Surrogate-model predictions

Calculations on a W dopant on a Hf site complexed with a Ti dopant on a Hf site in ferroelectric orthorhombic hafnia with ML-predicted HSE06 (remark: shallow levels aren't counted) yield a (2+/1+) charge transition level above the VBM of 3.1 eV.

Calculations on Ga on Si's site next to interstitial Cl in 3C-SiC in F-43m with ML-estimated HSE06 yield an E<sub>b</sub> (> 0 is attractive) for Ga<sub>Si</sub>′ + Cl<sub>i</sub><sup>•</sup> → (Ga<sub>Si</sub>-Cl<sub>i</sub>)<sup>×</sup> of 0.86 eV.